Machine-learning estimates, not calculations

Q: What does ML-predicted r2SCAN+rVV10 give for P6_3/mmc osmium(0001)/P4/mmm iron platinum (101)?
A: The work of separation is 5.2 J/m².

Q: What does ML-predicted r2SCAN+rVV10 give for Pm-3m CoGa(110) on P-4m2 HgCdTe2(100) [zincblende (110)] (remark: this method failed a lab check: work of separation)?
A: The work of separation is 1.16 J/m².

Q: What does ML-predicted r2SCAN+rVV10 give for sodium(110) deposited on magnesium aluminate (001) (remark: this method failed a lab check: a work of adhesion's change between two substrates)?
A: The work of separation is 0.41 J/m².

Q: What does ML-predicted r2SCAN+rVV10 give for Fm-3m hafnium oxide (111)/P-3m1 Mg3Nb6O11(0001)?
A: The work of separation is 1.52 J/m².

Task: estimate the ML-predicted r2SCAN+rVV10 result for Pm-3m FeCo(110)/R3m nickel(II) sulfide (02-21).
Answer: work of separation 2.8 J/m²

Task: estimate the ML-predicted r2SCAN+rVV10 result for P42/mnm TiO2(100) on P63mc MgTe(10-10).
Answer: work of separation 0.46 J/m²

Task: estimate the ML-predicted r2SCAN+rVV10 result for Pm-3n V3Ge(100)/P4/mmm CoPt(100).
Answer: work of separation 4.41 J/m²

Q: What does ML-predicted r2SCAN+rVV10 give for P213 PtAl(111) on Pnma PtSi(100)?
A: The work of separation is 3.59 J/m².

Q: What does ML-predicted r2SCAN+rVV10 give for P6_3/mmc titanium(10-10)/C2/m niobium ditelluride (20-1)?
A: The work of separation is 2.31 J/m².

Q: What does ML-predicted r2SCAN+rVV10 give for I4_1/amd dimolybdenum nitride (001)/Pnma Ir3Si4(100)?
A: The work of separation is 3 J/m².

Task: estimate the ML-predicted r2SCAN+rVV10 result for P-6m2 zirconium monotelluride (10-10)/Fd-3m LaPt2(110).
Answer: work of separation 1.35 J/m²

Q: What does ML-predicted r2SCAN+rVV10 give for I4/mmm molybdenum disilicide (001)/Pm-3m Ba3SnO(111)?
A: The work of separation is 1.89 J/m².

Q: What does ML-predicted r2SCAN+rVV10 give for P-6m2 tungsten mononitride (0001)/Pm-3m SmRh(100)?
A: The work of separation is 5.25 J/m².

Task: estimate the ML-predicted r2SCAN+rVV10 result for Fm-3m scandium antimonide (100)/Fd-3m ScNi2(100).
Answer: work of separation 2.2 J/m²

Task: estimate the ML-predicted r2SCAN+rVV10 result for Pm-3m TiIr3(111)/P6_3/mmc magnesium(0001).
Answer: work of separation 3.19 J/m²

Q: What does ML-predicted r2SCAN+rVV10 give for P4/nmm calcium hydride bromide (001)/Fd-3m lanthanum stannate (100)?
A: The work of separation is 0.5 J/m².